Estimated by a model fitted to DFT

When Cmcm zirconium disilicide (021) with a Fm$\bar{3}$m aluminum(110) overlayer is calculated with estimated r2SCAN+rVV10, the ideal work of separation (W$_{sep}$) is 2 J m-2. When P-6m2 MoP(10-10) on I4/mcm Zr2Ni(110) is calculated with estimated r2SCAN+rVV10, the ideal work of separation (W$_{sep}$) is 4 J m-2. When Fd-3m ZnRh2O4(100) on Pnma SrHfO3(010) is calculated with estimated r2SCAN+rVV10, the ideal work of separation (W$_{sep}$) is 2.3 J m-2. We ran estimated r2SCAN+rVV10 on Cmcm YGe3(001) on Fd-3m LaMg2(111) and found that its ideal work of separation (W$_{sep}$) is 2.2 J m-2. We ran estimated r2SCAN+rVV10 on Fm$\bar{3}$m lithium oxide (111) with a P3$_{2}$21 silica(10$\bar{1}$0) overlayer and found that its ideal work of separation (W$_{sep}$) is 2.4 J m-2. We ran estimated r2SCAN+rVV10 on P$\bar{3}$m1 calcium magnesium nitride (0001) with a P6/mmm NbAu$_{2}$(10$\bar{1}$0) overlayer (remark: this method failed a lab check: work of separation) and found that its ideal work of separation (W$_{sep}$) is 2.4 J m-2. We ran estimated r2SCAN+rVV10 on Cmce LaOS(201) with a Fm$\bar{3}$m lead selenide (100) overlayer and found that its ideal work of separation (W$_{sep}$) is 0.7 J m-2. We ran estimated r2SCAN+rVV10 on R-3 CaMgC2O6(21-34) on I4/mcm CsN3(110) and found that its ideal work of separation (W$_{sep}$) is 0.2 J m-2. We ran estimated r2SCAN+rVV10 on I4/mcm copper dialuminide (211) with a Pm$\bar{3}$m cobalt aluminide (100) overlayer and found that its ideal work of separation (W$_{sep}$) is 5.9 J m-2. We ran estimated r2SCAN+rVV10 on F$\bar{4}$3m indium antimonide (110) with a P$\bar{6}$m2 tungsten carbide (10$\bar{1}$1) overlayer (remark: this method failed a lab check: work of separation) and found that its ideal work of separation (W$_{sep}$) is 2 J m-2. We ran estimated r2SCAN+rVV10 on F$\bar{4}$3m NbRuSb(100) with a Fm$\bar{3}$m lanthanum monosulfide (100) overlayer (remark: this method failed a lab check: work of separation) and found that its ideal work of separation (W$_{sep}$) is 1.9 J m-2. We ran estimated r2SCAN+rVV10 on I4$_{1}$/a hafnium germanate (001) with a R$\bar{3}$m boron(11$\bar{2}$0) overlayer and found that its ideal work of separation (W$_{sep}$) is 2 J m-2. We ran estimated r2SCAN+rVV10 on Pmmn copper monotelluride (001) with a P4/mmm manganese aluminum (001) overlayer and found that its ideal work of separation (W$_{sep}$) is 1.4 J m-2. We ran estimated r2SCAN+rVV10 on a film of ruthenium aluminide (110) on TiAl-terminated antiperovskite-type Ti$_{3}$AlC(111) (remark: this method has passed no lab check, and failed one on pairs that react) and found that its separation work is 4.8 J m-2. We ran estimated r2SCAN+rVV10 on a film of zinc(0001) on Ga-terminated 211 MAX-type Ti$_{2}$GaC(0001) (remark: this method has passed no lab check, and failed one on pairs that react) and found that its separation work is 1.7 J m-2. We ran estimated r2SCAN+rVV10 on P63/mmc Ti2GaC(0001) on P63/mcm Hf5Al3N(0001) and found that its ideal work of separation (W$_{sep}$) is 4.1 J m-2. When I$\bar{4}$2d silver gallium telluride (101) with a P6$_{3}$/mmc zirconium(10$\bar{1}$0) overlayer is calculated with estimated r2SCAN+rVV10 (remark: this method failed a lab check: work of separation), the ideal work of separation (W$_{sep}$) is 2.5 J m-2. We ran estimated r2SCAN+rVV10 on Fm$\bar{3}$m rubidium bromide (100) with an Im$\bar{3}$m vanadium(110) overlayer (remark: this method failed a lab check: work of separation) and found that its ideal work of separation (W$_{sep}$) is 0.4 J m-2. We ran estimated r2SCAN+rVV10 on I$\bar{4}$2d copper gallium sulfide (110) with a Fd$\bar{3}$m lanthanum zirconate (110) overlayer and found that its ideal work of separation (W$_{sep}$) is 0.8 J m-2. We ran estimated r2SCAN+rVV10 on Fddd silver sulfate (111) with a P6$_{3}$/mmc osmium(0001) overlayer (remark: this method failed a lab check: work of separation) and found that its ideal work of separation (W$_{sep}$) is 1.5 J m-2. When Pnma Sr2Si(100) on P-3m1 Rb2PtC2(11-20) is calculated with estimated r2SCAN+rVV10, the ideal work of separation (W$_{sep}$) is 0.7 J m-2. We ran estimated r2SCAN+rVV10 on Cmcm BaPdS$_{2}$(010) with a P$\bar{3}$m1 titanium ditelluride (0001) overlayer (remark: this method failed a lab check: work of separation) and found that its ideal work of separation (W$_{sep}$) is 0.4 J m-2. We ran estimated r2SCAN+rVV10 on a film of sodium(110) on zircon-type yttrium phosphate (100) (remark: this method failed a lab check: a work of adhesion's change between two substrates) and found that its separation work is 0.7 J m-2. We ran estimated r2SCAN+rVV10 on P6/mmm scandium diboride (0001) with a P6$_{3}$/mmc vanadium aluminum carbide (0001) overlayer and found that its ideal work of separation (W$_{sep}$) is 6.9 J m-2.